Rough figures, taken from calculations and perturbed at random

| compound | space group | case | theory | remark | result |
|---|---|---|---|---|---|
| diamond | - | nearest-neighbor pair of S replacing a C atom and an Al atom occupying a C site | approximate HSE06 | - | binding energy (positive if they attract) (Al_C(-1) + S_C(+2) → Al_C–S_C(+1)) 2.81 eV |
| polar orthorhombic HfO2 | Pca21 | Ta on Hf's site | approximate HSE06 | some electrons of Ta_Hf(-4) may be the host's own; some electrons of Ta_Hf(-5) may be the host's own; Ta_Hf(-5) may not be converged | thermodynamic charge transition level (-4/-5) from the valence band 6.13 eV |